Sr3PbNiO6 in R-3c (at 300 K) was studied in ML-r2SCAN+U, where its median free path of the heat carriers equals 36.0 nm.
Within ML-r2SCAN+SOC, Cs2Zr5O11 in C2/m is found to have a r2SCAN+SOC band gap of 4.62 eV.